A fitted model's guesses for known or invented materials.

With ML-r²SCAN+rVV10, we obtain for monoclinic Ni$_3$Sn$_4$(20-1) on a tetragonal SnO$_2$(100) substrate (remark: this method failed a lab check) an ideal work of separation of 1.2 J m⁻².

With ML-r²SCAN+rVV10, we obtain for tetragonal AlGaAs$_2$(100) [zincblende (110)] on a cubic Ge(110) substrate, lattice match 2 (remark: this method failed a lab check) an ideal work of separation of 2.2 J m⁻².